Predictions of a model fitted to DFT for possibly hypothetical materials (not calculations)

Na2NiPa2O7 [I4/mmm, No. 139] by ML-DFT-r2SCAN => band gap Eg neglecting spin-orbit coupling (r2SCAN) 2.4 eV
TlBa3US6 [R-3c, No. 167] by ML-DFT-r2SCAN => band gap Eg neglecting spin-orbit coupling (r2SCAN) 1.2 eV
RbBa2Cd2F9 [R3m, No. 160] by ML-DFT-r2SCAN => band gap Eg neglecting spin-orbit coupling (r2SCAN) 5.0 eV
C10H8Cu3I3Mg2S [P-1] by ML-DFT-r2SCAN => band gap Eg neglecting spin-orbit coupling (r2SCAN) 2.1 eV
K3I2Cl [Immm] by ML-DFT-r2SCAN => band gap Eg neglecting spin-orbit coupling (r2SCAN) 4.6 eV
LuBiO4 [I41/a, No. 88] by ML-DFT-r2SCAN => band gap Eg neglecting spin-orbit coupling (r2SCAN) 1.2 eV
Zr8IBr7N8 [Pmmn] by ML-DFT-r2SCAN => band gap Eg neglecting spin-orbit coupling (r2SCAN) 1.7 eV
C9H18Br4O6 [P1, No. 1] by ML-DFT-r2SCAN => band gap Eg neglecting spin-orbit coupling (r2SCAN) 4.4 eV
Ba3SeSO [Fmm2, No. 42] by ML-DFT-r2SCAN => band gap Eg neglecting spin-orbit coupling (r2SCAN) 2.4 eV
RbAcSn2GeS8 [P21/m, No. 11] by ML-DFT-r2SCAN => band gap Eg neglecting spin-orbit coupling (r2SCAN) 2.2 eV
SrSnOS [Pbcm] by ML-DFT-r2SCAN => band gap Eg neglecting spin-orbit coupling (r2SCAN) 2.4 eV
C5H3AgBrNO3S [C2/c, No. 15] by ML-DFT-r2SCAN => band gap Eg neglecting spin-orbit coupling (r2SCAN) 2.7 eV